Properties predicted by machine learning for possibly hypothetical materials

melt-quenched amorphous SiHfOx (Si:Hf = 64:36) by ML-r2SCAN (remark: a learned potential made the glass) => static k value 7.06
melt-quenched amorphous Ge–Si–S (7 at.% Ge, 8 at.% Si and 85 at.% S) by ML-r2SCAN (remark: a learned potential made the glass) => static k value 4.79